Approximate values: calculated results with some random noise added.

The approximate r2SCAN value of the segregation energy per defect for a Σ5(210) copper grain boundary (2-fold cell) with sulfur segregated to interstitial site 3 and carbon to the compressed substitutional site is -0.19 eV.
Evaluating the segregation energy per defect for the Rh Σ11(113) grain boundary with P substituted at the tight site with approximate r2SCAN gives about -1.2 eV.
Approximate r2SCAN segregation energy per defect for the Cu Σ9(221) GB with interstitial O (site 1) and substitutional S (small-volume site): -0.7 eV.
At the approximate r2SCAN level, the segregation energy per defect for a Σ13(134) Cu grain boundary with C at interstitial site 1 and C substituted at the tight site is about -1.45 eV.
Approximate r2SCAN | the Cu Σ13(510) GB with the atom at its large-volume site removed and the atom at its small-volume site replaced by S | segregation energy per defect | -0.61 eV
For the segregation energy per defect for the (110) twist grain boundary (Σ = 3) of Cu with C inserted interstitially in cavity 1, the approximate r2SCAN value is -0.4 eV.
